Output of a DFT surrogate (not calculations).

We ran ML-r2SCAN+rVV10 on Cmcm LaRh(010) on Fm-3m La(100) and found that its contact potential difference Φ(LaRh) − Φ(La) is -0.10 eV.
We ran ML-r2SCAN+rVV10 on cubic SrMg(100)/α-Ti$_2$Se(100) and found that its contact potential difference Φ(SrMg) − Φ(Ti$_2$Se) is -0.62 eV.
We ran ML-r2SCAN+rVV10 on hexagonal holmium(0001)/rutile ruthenium dioxide (100) and found that its contact potential difference Φ(Ho) − Φ(RuO$_2$) is -2.30 eV.
We ran ML-r2SCAN+rVV10 on hexagonal vanadium aluminum carbide (0001)/cubic LaRh$_2$(100) and found that its contact potential difference Φ(V$_2$AlC) − Φ(LaRh$_2$) is 1.03 eV.
We ran ML-r2SCAN+rVV10 on tetragonal ditantalum boride (101)/hexagonal ruthenium(0001) and found that its contact potential difference Φ(Ta$_2$B) − Φ(Ru) is -1.41 eV.
We ran ML-r2SCAN+rVV10 on fcc aluminum(111)/L12 ScRh$_3$(100), coincidence cell 3 and found that its contact potential difference Φ(Al) − Φ(ScRh$_3$) is -0.82 eV.
When orthorhombic scandium monosilicide (111)/cubic Ba$_3$SnO(110) is calculated with ML-r2SCAN+rVV10, the contact potential difference Φ(ScSi) − Φ(Ba$_3$SnO) is 2.28 eV.
We ran ML-r2SCAN+rVV10 on Fd-3m ZrW2(111) on P6/mmm TiB2(0001) and found that its contact potential difference Φ(ZrW$_2$) − Φ(TiB$_2$) is -1.28 eV.
When Pmmn Ag3Sn(100) on Fddd TiGe2(010) is calculated with ML-r2SCAN+rVV10, the contact potential difference Φ(Ag$_3$Sn) − Φ(TiGe$_2$) is -0.06 eV.
We ran ML-r2SCAN+rVV10 on Cmcm VB(001) on C2/m CuAl(10-1) and found that its contact potential difference Φ(VB) − Φ(CuAl) is -0.50 eV.
We ran ML-r2SCAN+rVV10 on Fm-3m LaS(100) on Pm-3m YZn(100) and found that its contact potential difference Φ(LaS) − Φ(YZn) is -1.94 eV.
When cubic TiW(111) [bcc (111)]/β′-TaRu(101) is calculated with ML-r2SCAN+rVV10, the contact potential difference Φ(TiW) − Φ(TaRu) is -0.98 eV.